GaAsSb (Sb content 75%)/In₀.₆₂₅Al₀.₃₁₂₅Ga₀.₀₆₂₅As₀.₇₅P₀.₂₅ interface, strained to InP (110) / ML-HSE06 + spin-orbit coupling (remark: this method failed a lab check) / valence band offset Ev(GaAs₀.₂₅Sb₀.₇₅) − Ev(In₀.₆₂₅Al₀.₃₁₂₅Ga₀.₀₆₂₅As₀.₇₅P₀.₂₅): 0.91 eV
MgPd₂Pb in Fm3̄m / ML-r2SCAN / bulk modulus B: 108 GPa
non-crystalline S₈₅Sb₁₀Si₅ / an ML model of a learned potential / dens.: 2.41 g cm⁻³
Ca₅Ta₃O₁₂ in P6̄2m / ML-r2SCAN / formation energy per atom: -3.24 eV/atom
Gd6TaS8 in I422, (112) surface / ML-r2SCAN / surface energy per unit area: 0.78 J/m2
non-crystalline SiO₂-TiO₂ (molar ratio 56:44) / ML-r2SCAN (remark: a learned potential made the glass) / estimated gap with tail states: 3.27 eV
Zn₃InAlN₄ in C2 / ML-r2SCAN / estimated band gap: 0.64 eV
AlTa on top of HfO₂, with 2 interfacial O atoms per nm² / ML-r2SCAN (remark: a learned potential made the glass) / rigid work of separation: 2.87 J/m2
Ac₄Ge₅Si₂(1 1 2) surface in P2/m / ML-r2SCAN / WF: 3.38 eV
K₂ScInI₆ in R3 / ML-r²SCAN+rVV10 / conduction-band effective mass: 3.4 m0
monolayer BiOI on Pt(110) / ML-r²SCAN+rVV10 / unrelaxed W_sep: 0.95 J/m2
Sc₅Br₃ in Cmmm, scandium diffusion via vacancies, path: the easiest / ML-r²SCAN on a learned potential's paths / migration barrier Em: 1.02 eV